Calculated results with some random noise added

Sc2O3 (Ia-3), Ru_i migration, bixbyite, +2 charge state
functional: approximate r²SCAN
remark: At the highest saddle the closed shell isn't the lowest electronic state; If the spin changes on the way, to 2 unpaired electrons, the barrier in r2SCAN could be as low as 3.01 eV; If the spin changes on the way, to 2 unpaired electrons, the barrier in HSE06 could be as low as 3.08 eV
migration energy (Em) for three-dimensional transport: 3.51 eV

wurtzite AlN (P6_3mc), nitrogen self-interstitial paired with aluminum-site boron (N_i–B_Al)
functional: approximate HSE
complex binding energy for B_Al[+] + N_i[2+] ⇌ (B_Al–N_i)[3+] (positive if bound): 2.13 eV